Estimates, from a fitted model

Columns: ML-estimated band gap E_g [electron volts]; ML-estimated Debye temperature [K]
Ba3Ho2Ge2P4S20, 3.13 251
KSn0.85Cr0.15F3, 3.14 229
Na0.2Ag0.8F, 3.04 199
Zn3GaAgS5, 2.90 304
Ag2Hg3Ge2S8, 2.03 190
GdSbS2O, 1.24 247
RbSb(MnS3)2, 1.63 221
NdIn0.3Ce0.7O3, 2.57 382